However they are worded, all statements below give machine-learned estimates of the named method's results, not calculations or measurements. Some random noise has been added.

The predicted dopant segregation energy for the TaPt2 (relaxed from COD 1523693)/Si(001) interface with P occupying one Si site (remark: an idealized interface), using surrogate r2SCAN, is about -0.93 eV.
System: S at an interstitial site at the interface between YGa6 and SiGe(110) (remark: an idealized interface); functional: surrogate r2SCAN; minimum segregation energy (interface minus semiconductor interior, at the most favourable site): -3.6 eV.
For a single F interstitial at the interface of GdSi on SiGe(001) (remark: an idealized interface), the interface segregation energy at the surrogate r2SCAN level of theory is -3.2 eV.
We consider an interface between Sb (arsenic type) and SiGe(001) containing an extra B atom between lattice sites (remark: an idealized interface), for which the surrogate r2SCAN best-site segregation energy (interface minus semiconductor interior) is -3.29 eV.
The surrogate r2SCAN data give the segregation energy (best interface site versus semiconductor bulk, negative values favour pile-up) for an extra Ni atom between lattice sites at the interface of WSi2 (MoSi2 type) on SiGe(001) (remark: an idealized interface) as about -1.67 eV.
Estimated segregation energy (best interface site versus semiconductor bulk, negative values favour pile-up) for an interface between Li and Si(111) containing an extra O atom between lattice sites (remark: an idealized interface) (surrogate r2SCAN): about -2.4 eV.
In the case of Ga at a site normally held by Si in the interfacial region of BaGe6/Si(001) (remark: an idealized interface), the interfacial segregation energy from surrogate r2SCAN is -1.4 eV.
Entry for F at an interstitial site at the plane of contact between Ir2Si (Co2Si type) and Si(110) (remark: an idealized interface): surrogate r2SCAN segregation energy per atom (most stable interface position minus a position inside the semiconductor) = -0.5 eV.
For S occupying one Si site at the interface that Si(001) forms with Rh3Se8 (remark: an idealized interface), the segregation energy (energy change on moving the dopant from inside the semiconductor to its most stable interface site) at the surrogate r2SCAN level of theory is -2.6 eV.
For the HfSi2/SiGe(001) interface with Ta at an interstitial site (remark: an idealized interface), the segregation energy (minimum dopant energy over interface sites minus its energy within the semiconductor) expected from surrogate r2SCAN is -2.31 eV.
